Estimates, from a fitted model

KBr0.2I0.8 features an ML-estimated elastic stiffness constant C11 of 23.9 GPa.